Q: What does ML-r²SCAN give for LaYScAlO$_6$ in P4$_2$/n?
A: The hole effective mass m$_p$* is 2.08 m₀.

Task: estimate the ML-r²SCAN result for VReTe2O12 in P21.
Answer: hole effective mass m$_p$* 5.8 m₀

Q: What does ML-r2SCAN+U give for Cs$_2$KRbMo$_2$O$_6$ in P-1?
A: The hole effective mass m$_p$* is 9.5 m₀.

Task: estimate the ML-r²SCAN result for La$_2$O$_2$(CN$_2$) in P-3m1.
Answer: hole effective mass m$_p$* 3.08 m₀